Pd2Zn3Al (space group Cmmm) by ML-DFT-r2SCAN -> minimum unscreened plasma energy over polarizations 6.10 eV
La2Zr4Cu6Sn9 (space group P2/m) by ML-DFT-r2SCAN -> minimum unscreened plasma energy over polarizations 1.71 eV
Nb6CrRh (space group I4/mmm) by ML-DFT-r2SCAN -> minimum unscreened plasma energy over polarizations 4.17 eV
Sr2YIn4Ga2Ag12 (space group I4/mmm) by ML-DFT-r2SCAN -> minimum unscreened plasma energy over polarizations 3.98 eV
ZrMg4Rh5 (space group P4/mmm) by ML-DFT-r2SCAN -> minimum unscreened plasma energy over polarizations 4.45 eV
TiCoGa5 (space group P4/mmm) by ML-DFT-r2SCAN -> minimum unscreened plasma energy over polarizations 3.61 eV
Y4ScPt5 (space group P4/mmm) by ML-DFT-r2SCAN -> minimum unscreened plasma energy over polarizations 5.83 eV
ordered Sr1.5Ca1.5NiSn6Pt2 (space group R3m) by ML-DFT-r2SCAN -> minimum unscreened plasma energy over polarizations 2.19 eV
Ce2Zn3Ga4Al (space group P-4m2) by ML-DFT-r2SCAN -> minimum unscreened plasma energy over polarizations 2.26 eV
NiPd5Au6 (space group Immm) by ML-DFT-r2SCAN -> minimum unscreened plasma energy over polarizations 4.53 eV
La2NiPd3P4 (space group P-4m2) by ML-DFT-r2SCAN -> minimum unscreened plasma energy over polarizations 2.59 eV
Ca2Zn3Fe4Al (space group P-4m2) by ML-DFT-r2SCAN -> minimum unscreened plasma energy over polarizations 2.45 eV